Estimated by a model fitted to DFT

## ferroelectric orthorhombic HfO2, Ta_Hf–Sn_Hf
estimated HSE results
Eb for Sn_Hf^{2-} + Ta_Hf^{0} → (Sn_Hf-Ta_Hf)^{2-} (isolated defects minus complex): 0.23 eV

## wurtzite GaN (space group P63mc), Na_Ga–As_Ga
estimated HSE results
Eb for As_Ga^{2+} + Na_Ga^{-} → (As_Ga-Na_Ga)^{+} (isolated defects minus complex): 1.47 eV

## 4H-CSi, Na_i–F_C
ML-estimated HSE results
Eb for F_C^{0} + Na_i^{+} → (F_C-Na_i)^{+} (isolated defects minus complex): 1.15 eV